Predictions of a model fitted to DFT for materials that may not exist

Cu4 P8 Si1 in I4<sub>1</sub>/a, #88, tin substituting for phosphorus by ML-r²SCAN with HSE06 band edges (remark: further charges may be stable) → transition level ε(0/-) measured from the VBM 0.34 eV
SrCd2O3 in Cmcm, interstitial O by ML-r²SCAN with HSE06 band edges (remark: further charges may be stable) → transition level ε(0/-) measured from the VBM 1.57 eV
copper strontium tin selenide (SrCu<sub>2</sub>SnSe<sub>4</sub>) in I222, #23, tin antisite on the copper site by ML-r²SCAN+rVV10 with HSE06 band edges (remark: further charges may be stable) → transition level ε(0/-) measured from the VBM 0.65 eV
Ca2 Ge1 Mg2 Si1 in P4mm, #99, nickel substituting for magnesium by ML-r²SCAN with HSE06 band edges (remark: further charges may be stable) → transition level ε(0/-) measured from the VBM 0.06 eV
Hf1 Na2 O7 Si2 in P-1, #2, aluminum substituting for hafnium by ML-r²SCAN with HSE06 band edges (remark: further charges may be stable) → transition level ε(0/-) measured from the VBM 1.95 eV
CuGa2AsTe2 in I-4m2, O on Te's site by ML-hybrid DFT (HSE06) (remark: further charges may be stable) → transition level ε(0/-) measured from the VBM 0.80 eV
Ge8Te7Se in R3m, B on Ge's site by ML-r²SCAN+rVV10 with HSE06 band edges (remark: further charges may be stable) → transition level ε(0/-) measured from the VBM 0.02 eV
CrGeTe3 in Cmc21, Te vacancy by ML-r²SCAN with HSE06 band edges (remark: further charges may be stable) → transition level ε(0/-) measured from the VBM 0.29 eV